According to ML-r2SCAN+rVV10, Ca2ZnP2 [P63/mmc] has a G-modulus of 38.9 GPa.
According to ML-r2SCAN meta-GGA, rhombohedral Ba6Li2Ce3P2O18 [R3, #146] has a G-modulus of 44.2 GPa.
According to ML-r2SCAN+U, trigonal CaZnCdGe3O9 [P3, #143] has a G-modulus of 39.5 GPa.
According to ML-r2SCAN meta-GGA, trigonal AlSn3SbI8Cl4 [P-3, #147] has a G-modulus of 3.60 GPa.
According to ML-r2SCAN meta-GGA, orthorhombic Na16BeS9 [Pnma, #62] has a G-modulus of 16.8 GPa.
At the ML-r2SCAN meta-GGA level, rhombohedral LiAlO2 [R3c, #161] shows a G-modulus of 54 GPa.
According to ML-r2SCAN meta-GGA, hexagonal Ba2MgRuO6 [P-6c2, #188] has a G-modulus of 57 GPa.
According to ML-r2SCAN meta-GGA, tetragonal Fr2Rh2Mn4P5 [I4/mmm, #139] has a G-modulus of 30.9 GPa.
According to ML-r2SCAN meta-GGA, orthorhombic Ti3MnNb3Si4B2 [Pmma, #51] has a G-modulus of 134 GPa.
According to ML-DFT (PBEsol), monoclinic HfTa2Pu2Zr6 [C2/m, #12] has a G-modulus of 39.9 GPa.
According to ML-r2SCAN+rVV10, Cd3(C4O4)2(OH)2 [C2/m] has a G-modulus of 20.3 GPa.
According to ML-r2SCAN meta-GGA, hexagonal Ti4SiB6 [P6/mmm, #191] has a G-modulus of 205 GPa.